{"formula": "Fm-3m Al(100) on Pm-3m Pd3Sn(111), fit 2", "xc": "ML-r2SCAN+rVV10", "ΔΦ (Al relative to Pd3Sn) [eV]": -0.45}
{"formula": "P6/mmm hafnium diboride (11-20) covered by Pm-3m ZrIr3(100)", "xc": "ML-r2SCAN+rVV10", "ΔΦ (ZrIr3 relative to HfB2) [eV]": 0.59}
{"formula": "Fm-3m NdSb(100) on Pnma Pt2Ge3(100)", "xc": "ML-r2SCAN+rVV10", "ΔΦ (NdSb relative to Pt2Ge3) [eV]": -0.72}
{"formula": "P-3m1 tantalum hemicarbide (0001) covered by Pm-3m CoGa(110), lattice match 2", "xc": "ML-r2SCAN+rVV10", "ΔΦ (CoGa relative to Ta2C) [eV]": -0.03}
{"formula": "Pm-3m HoRh(110) covered by P63/mmc zirconium(0001)", "xc": "ML-r2SCAN+rVV10", "ΔΦ (Zr relative to HoRh) [eV]": 0.60}
{"formula": "P-3m1 Sb2Te(0001) covered by Im-3m sodium(100)", "xc": "ML-r2SCAN+rVV10", "ΔΦ (Na relative to Sb2Te) [eV]": -1.76}
{"formula": "R-3c Zr3O(10-11) covered by Pmmn copper monotelluride (001)", "xc": "ML-r2SCAN+rVV10", "ΔΦ (CuTe relative to Zr3O) [eV]": 1.42}
{"formula": "Fm-3m copper(111) covered by Pnnm platinum digermanide (110)", "xc": "ML-r2SCAN+rVV10", "ΔΦ (PtGe2 relative to Cu) [eV]": -0.44}
{"formula": "Fd-3m LuRh2(111) on Pm-3m CoAl(110)", "xc": "ML-r2SCAN+rVV10", "ΔΦ (LuRh2 relative to CoAl) [eV]": -0.64}
{"formula": "Pm-3m ScPd3(100) covered by Pm-3m TiRu(110), lattice match 2", "xc": "ML-r2SCAN+rVV10", "ΔΦ (TiRu relative to ScPd3) [eV]": -0.15}
{"formula": "Pa-3 palladium diarsenide (100) covered by Pm-3m Ti3AlN(100)", "xc": "ML-r2SCAN+rVV10", "ΔΦ (Ti3AlN relative to PdAs2) [eV]": -1.07}
{"formula": "P-6m2 WN(0001) on P-6m2 MoP(10-10)", "xc": "ML-r2SCAN+rVV10", "ΔΦ (WN relative to MoP) [eV]": -0.14}
{"formula": "Cmcm CaTi2O4(001) covered by Pm-3m YbPd(110)", "xc": "ML-r2SCAN+rVV10", "ΔΦ (YbPd relative to CaTi2O4) [eV]": 0.43}
{"formula": "Fm-3m copper(111) covered by P-3m1 tantalum hemicarbide (01-11), lattice match 3", "xc": "ML-r2SCAN+rVV10", "ΔΦ (Ta2C relative to Cu) [eV]": -0.40}
{"formula": "P-3m1 titanium diselenide (0001) covered by P6322 nickel nitride (0001)", "xc": "ML-r2SCAN+rVV10", "ΔΦ (Ni3N relative to TiSe2) [eV]": -0.21}
{"formula": "P63/mmc ruthenium(10-10) covered by C2/m Ta2Te3(20-1)", "xc": "ML-r2SCAN+rVV10", "ΔΦ (Ta2Te3 relative to Ru) [eV]": -0.03}
{"formula": "R32 trinickel diselenide (10-11) covered by Fm-3m hafnium nitride (100)", "xc": "ML-r2SCAN+rVV10", "ΔΦ (HfN relative to Ni3Se2) [eV]": -2.49}
{"formula": "Im-3m tungsten(110) covered by Fm-3m neodymium monoselenide (100)", "xc": "ML-r2SCAN+rVV10", "ΔΦ (NdSe relative to W) [eV]": -2.42}
{"formula": "Fm-3m gold(100) covered by P63/mmc chromium antimonide (10-10)", "xc": "ML-r2SCAN+rVV10", "ΔΦ (CrSb relative to Au) [eV]": -0.24}
{"formula": "Pm-3m Pd3Sn(100) on Fm-3m TiC(100), fit 2", "xc": "ML-r2SCAN+rVV10", "ΔΦ (Pd3Sn relative to TiC) [eV]": 0.36}
{"formula": "P63/mmc terbium(0001) covered by Im-3m sodium(110)", "xc": "ML-r2SCAN+rVV10", "ΔΦ (Na relative to Tb) [eV]": -0.46}
{"formula": "Im-3m tungsten(100) covered by Im-3m lithium(100), lattice match 4", "xc": "ML-r2SCAN+rVV10", "ΔΦ (Li relative to W) [eV]": -1.38}
{"formula": "I4/mmm VNi3(001) covered by Pm-3m LiTl(110)", "xc": "ML-r2SCAN+rVV10", "ΔΦ (LiTl relative to VNi3) [eV]": -1.22}
{"formula": "Cmce cobalt digermanide (110) covered by I41/amd molybdenum monoboride (001)", "xc": "ML-r2SCAN+rVV10", "ΔΦ (MoB relative to CoGe2) [eV]": 0.05}